Calculated results with some random noise added

- ZrSiO4 in I41/amd, F_O-V_O pair: approximate HSE06 +3/+1 transition level relative to the CBM (downward) 3.36 eV
- beta-Ga2O3 in C2/m, Cl substituting for O adjacent to Zn on the Ga sublattice: approximate HSE06 charge transition level (+2/+1) below the conduction band minimum 4.22 eV
- rutile SnO2 in P42/mnm, first-neighbour pair formed by the H interstitial and the Sn monovacancy: approximate HSE06 (remark: the host may rearrange around v_Sn–H_i(0); v_Sn–H_i can rearrange into a lower defect) 0/-2 level below the conduction band minimum 0.61 eV
- α-quartz SiO2, Ga in place of one Si atom beside Al replacing a Si atom: approximate HSE06 0/-1 thermodynamic level below the CBM 6.36 eV
- monoclinic HfO2, In_Hf-Zr_Hf complex: approximate HSE06 0/-1 transition level relative to the CBM (downward) 5.66 eV
- 4H-SiC in P63mc, O_C-V_Si pair: approximate HSE06 transition level below conduction band (+1/0) 2.34 eV
- α-Al2O3 in R-3c, Mg_Al-Mg_Al complex: approximate HSE06 0/-1 level below the conduction band minimum 7.04 eV
- bixbyite Sc2O3, complex of Si at a site normally held by Sc and a vacant Sc site at nearest-neighbour separation: approximate HSE06 depth of the -2/-4 level below the CBM 0.19 eV
- wurtzite GaN in P63mc, Al in place of one Ga atom next to substitutional P on the N sublattice: approximate HSE06 depth of the +1/0 level below the CBM 2.99 eV
- fluorite CaF2, complex of the Ca vacancy and an extra, interstitial F atom: approximate HSE06 (remark: v_Ca–F_i(-3) may not be converged) CBM-referenced depth of ε(-2/-3) 5.45 eV
- rock-salt MgO, B_Mg-V_O pair: approximate HSE06 (remark: B_Mg–v_O can rearrange into a lower defect) +2/+1 thermodynamic level below the CBM 2.85 eV
- Hf0.5Zr0.5O2 in hafnia's polar orthorhombic form, with Hf and Zr in alternate (001) planes, Al on Hf's site next to N on O's site: approximate HSE06 (remark: Al_Hf–N_O(+4) has rearranged away from the named sites) +4/+3 thermodynamic level below the CBM 4.64 eV
- hexagonal La2O3 in P-3m1, 1NN complex of substitutional Hf on the La site with Sr substituting for La: approximate HSE06 ε(-1/-2) measured down from the conduction band edge 1.14 eV
- diamond (C), complex of a Ge atom occupying a C site and an O_C substitution: approximate HSE06 E_C − ε(0/-1) 1.89 eV
- zinc-blende GaAs, Ga_As-H_i complex: approximate HSE06 distance of the 0/-1 level below the conduction band 1.26 eV
- bulk 2H-WS2, nearest-neighbour pair of an empty W lattice site and O on the S sublattice: approximate HSE06 (remark: O_S–v_W(-3) may not be converged) energy of the -2/-3 transition below the conduction band bottom 0.29 eV
- Si-I, Au_Si-Bi_Si pair: approximate HSE06 (remark: at or just beyond a band edge in HSE06) CBM-referenced depth of ε(+2/+1) 1.26 eV